Approximate values: calculated results with some random noise added.

Approximate HSE06 puts the migration energy in the (1 1̄ 2) plane for interstitial gold (Auᵢ) diffusion in lanthanum aluminate (R3̄c, no. 167, rhombohedral, -1 charge state) at 0.79 eV.
Checked the approximate r2SCAN E_mig for 3D diffusion for interstitial chlorine (Clᵢ) diffusion in indium phosphide (-1 charge state) and got about 1.28 eV.
The approximate r2SCAN result for the E_mig for 3D diffusion of interstitial sulfur (Sᵢ) diffusion in germanium (neutral) is 1.5 eV.
In this work, the E_mig for 3D diffusion for interstitial ruthenium (Ruᵢ) diffusion in boron arsenide (F4̄3m, no. 216, zinc-blende, neutral, unpaired electrons: 2) at the approximate HSE06 level is 2.37 eV.
Approximate HSE06 predicts the [1 0 0] migration barrier for interstitial hafnium (Hfᵢ) diffusion in zirconia (P2₁/c, no. 14, monoclinic, +2 charge state) to be about 2.87 eV.
